Surrogate-model predictions

With surrogate HSE06, we obtain for the 1NN complex of a single Cu interstitial with an interstitial Cu atom in alpha-quartz SiO2 (remark: shallow levels aren't counted) a ε(+3/+2) referenced to the valence band edge of 0.9 eV.

Calculations on interstitial bromine diffusion in AlN (space group P63mc) (wurtzite, charge +3) with surrogate r2SCAN yield a long-range migration barrier of 1.93 eV.

Calculations on substitutional Li on the Al site paired with an empty Al lattice site at nearest-neighbour distance in corundum (Al2O3) with ML-predicted HSE06 yield a Fermi-level-dependent binding energy at the conduction band's bottom of -1.96 eV.

Calculations on a complex of phosphorus in place of one hafnium atom and a beryllium interstitial in Hf0.5Zr0.5O2 in hafnia's polar orthorhombic form, with Hf and Zr in alternate (001) planes with estimated HSE06 yield a binding energy at E_F = mid-gap of 0.79 eV.

Calculations on an extra F atom between lattice sites paired with a single Re atom replacing Ga at nearest-neighbour distance in wurtzite GaN with ML-estimated HSE06 yield a charge-conserving binding energy for Re_Ga(+1) + F_i(-1) → Re_Ga–F_i(0) of 0.91 eV.

With estimated HSE06, we obtain for In in place of one Ga atom next to a Si atom occupying a Ga site in zinc-blende GaAs a Fermi-level-dependent binding energy at the conduction band's bottom of 0.02 eV.

With ML-predicted r2SCAN, we obtain for the 0 state of diffusing Ti interstitials in HfO2 (space group Pca21) (polar orthorhombic) a kinetic barrier to long-range diffusion of 2.28 eV.

Calculations on Sn on Ge's site next to vanadium (V, which isn't a vacancy) on Ge's site in diamond-cubic Ge (space group Fd-3m) with ML-predicted HSE06 yield an Eb for neutral defects (positive means attraction) of 0.17 eV.

With surrogate HSE06, we obtain for the Zn interstitial [0] in diamond a migration barrier of 2.59 eV.

With ML-predicted HSE06, we obtain for the Sn_Si-N_i pair in 4H-SiC a binding energy for E_F pinned at the valence band's top of -0.07 eV.

With ML-predicted HSE06, we obtain for the H interstitial immediately neighbouring substitutional Cd on the Zn site in wurtzite ZnO an association energy for Cd_Zn(0) + H_i(+1) → Cd_Zn–H_i(+1) of 0.23 eV.

With ML-predicted HSE06, we obtain for silver in place of one titanium atom next to a C_i interstitial in rutile TiO2 (space group P42/mnm) (remark: shallow levels aren't counted) a ε(-2/-3) − E_V of 2.89 eV.

Calculations on Te interstitial carrying total charge -2 in β-Si3N4 with ML-predicted r2SCAN yield an activation energy for migration of 0.22 eV.

Calculations on the I_O-S_O pair in hafnon (HfSiO4) with ML-predicted HSE06 yield a binding energy at E_F = the valence band's top of -1.57 eV.

With ML-HSE06, we obtain for Cu on Y's site next to a vacancy of O in bixbyite Y2O3 (remark: shallow levels aren't counted) an energy of the 0/-1 transition above the valence band top of 3.99 eV.

Calculations on the nearest-neighbour pair of the Ce vacancy and P substituting for Ce in ceria (CeO2) with ML-predicted HSE06 yield a binding energy for P_Ce(-1) + v_Ce(-4) → P_Ce–v_Ce(-5) of 0.45 eV.

With ML-predicted HSE06, we obtain for Lu on Ga's site next to Si on Ga's site in β-Ga2O3 (space group C2/m) a complex binding energy, Lu_Ga(0) + Si_Ga(+1) → Lu_Ga–Si_Ga(+1) of 0.08 eV.

With ML-predicted HSE06, we obtain for Be on In's site next to Na on In's site in bixbyite In2O3 (remark: shallow levels aren't counted) a location of ε(-1/-2) above the valence band edge of 1.84 eV.

Calculations on the O vacancy next to an extra, interstitial Fe atom in rutile GeO2 (space group P42/mnm) with ML-HSE06 (remark: shallow levels aren't counted) yield a thermodynamic charge transition level (+2/+1) from the valence band of 2.27 eV.

Calculations on the Zn_In substitutional defect in the first coordination shell of a single Te atom replacing As in CuAu-I ordered InGaAs2 (space group P-4m2) (an ordered alloy) with estimated HSE06 yield an association energy for Te_As(+1) + Zn_In(-1) → Te_As–Zn_In(0) of 0.43 eV.

Calculations on the +3 state of Ga in interstitial configuration in ZrO2 (tetragonal) with ML-predicted r2SCAN yield a kinetic barrier to long-range diffusion of 1.93 eV.

With surrogate HSE06, we obtain for a complex of Ti in place of one W atom and a Ti_W substitution in 2H-WSe2 (space group P63/mmc) (remark: shallow levels aren't counted) a transition level above valence band (0/-1) of 0.1 eV.

Calculations on the nearest-neighbour pair of an extra Na atom between lattice sites and the C_i defect in diamond cubic Si (space group Fd-3m) with surrogate HSE06 yield a fixed-charge binding energy for C_i(-1) + Na_i(+1) → C_i–Na_i(0) of 1.07 eV.

Calculations on the Ca_Sn-Ga_Sn pair in rutile SnO2 with estimated HSE06 yield a pair binding energy at total charge -3 of -0.7 eV.

Calculations on substitutional Te on the O sublattice beside substitutional Al on the Sc sublattice in bixbyite Sc2O3 with ML-predicted HSE06 yield a binding energy (positive if they attract) (Al_Sc(0) + Te_O(+4) → Al_Sc–Te_O(+4)) of 1.74 eV.

With ML-estimated HSE06, we obtain for the La_i-Mn_i pair in rhombohedral LaAlO3 (remark: shallow levels aren't counted) a E(+3/+2) − E_VBM of 4.07 eV.

Calculations on interstitially diffusing As in charge state +1 in GaP (space group F-43m) (zinc-blende) with surrogate HSE06 yield a kinetic barrier to long-range diffusion of 0.68 eV.

Calculations on Br on N's site next to C on B's site in cubic BN with ML-predicted HSE06 yield an association energy for Br_N(+2) + C_B(+1) → Br_N–C_B(+3) of -1.64 eV.

Calculations on the Sb_Mg-V_Mg pair, q = -1 in rock-salt MgO with ML-HSE06 yield a migration barrier of 2.76 eV.

Calculations on interstitial Pd diffusion in BAs (space group F-43m) (zinc-blende, charge +1) with ML-r2SCAN yield an energy barrier for diffusion (excluding formation) of 1.02 eV.

Calculations on Be atom at an interstitial site in charge state +2 in ZnSe (zinc-blende) with ML-predicted r2SCAN yield a migration barrier of 0.72 eV.

With estimated HSE06, we obtain for silver replacing a lanthanum atom paired with interstitial potassium in A-La2O3 a binding energy (positive if they attract) (Ag_La(-1) + K_i(+1) → Ag_La–K_i(0)) of 0.78 eV.